Predictions of a model fitted to DFT for possibly hypothetical materials (not calculations):

crystal	functional	remark	result
Si41Se36Te17Ge6 glass	ML-DFT-r2SCAN	a learned potential made the glass	static dielectric constant 9.2
Cu(110) [Fm-3m] on TiC(100) [Fm-3m]	ML-r2SCAN+rVV10	this method failed a lab check	separation work 2.60 J m-2